In<sub>3</sub>N<sub>2</sub>Y<sub>7</sub>(130) slab (#65) by ML-RPBE => DFT (RPBE) adsorption energy for N* -2.14 eV
NbCu3 (Cmcm), (111) surface by an ML model of the study of adsorption in HSE06 (starting from r2SCAN's structures) => adsorption energy E<sub>ads</sub> of H at the HSE06 level -0.79 eV
AgGe<sub>2</sub>Ni<sub>4</sub>(100) slab (#140) by ML-RPBE => DFT (RPBE) adsorption energy for O* 0.77 eV
AgHf<sub>3</sub>Si<sub>3</sub>(001) slab (#44) by ML-RPBE => DFT (RPBE) adsorption energy for N* -1.00 eV
Pt2PdAl (P4/mmm), (111) surface by ML-RPBE => CO adsorption energy (RPBE) -1.50 eV
Al<sub>9</sub>Hf<sub>2</sub>In<sub>3</sub>Ti<sub>6</sub>(100) slab (#122) by an ML model of the study of adsorption in HSE06+D4 (starting from r2SCAN's structures) => energy of adsorption of CO from the D4-corrected HSE06 hybrid functional -2.84 eV
As<sub>4</sub>Se<sub>3</sub>Sr(010) slab (#47) by ML-DFT-r2SCAN => oxygen adsorption energy calculated with the r²SCAN functional 0.82 eV
MoSm<sub>2</sub>(10-11) slab (#191) by ML-DFT-r2SCAN => fluorine adsorption energy calculated with the r²SCAN functional -2.95 eV
GaMoO<sub>6</sub>Rh(100) slab (#102) by an ML model of the study of adsorption in HSE06+D4 (starting from r2SCAN's structures) => energy of adsorption of COOH from the D4-corrected HSE06 hybrid functional -1.59 eV
Y2Al4ZnRh4 (I4/mmm), (103) surface by ML-RPBE => CO adsorption energy (RPBE) -1.53 eV
Mo3GeSi5 (I4mm), (103) surface by ML-RPBE => DFT (RPBE) adsorption energy for C* 2.13 eV
Al<sub>3</sub>La<sub>2</sub>Zn(02-21) slab (#166) by an ML model of the study of adsorption in HSE06 (starting from r2SCAN's structures) => adsorption energy E<sub>ads</sub> of OH calculated with the HSE06 hybrid functional -1.75 eV
Cr<sub>6</sub>Ga<sub>5</sub>Ir(0001) slab (#160) by ML-RPBE => DFT (RPBE) adsorption energy for H* -0.35 eV
B<sub>2</sub>CaGeO<sub>6</sub>(10-14) slab (#148) by ML-DFT-r2SCAN => ΔE<sub>ads</sub>(CO) at the r²SCAN level -0.35 eV
BiNi<sub>2</sub>Te<sub>2</sub>(0001) slab (#194) by ML-RPBE => DFT (RPBE) adsorption energy for C* 4.78 eV
Li<sub>4</sub>P<sub>2</sub>Sc(211) slab (#136) by ML-RPBE => DFT (RPBE) adsorption energy for H* -0.55 eV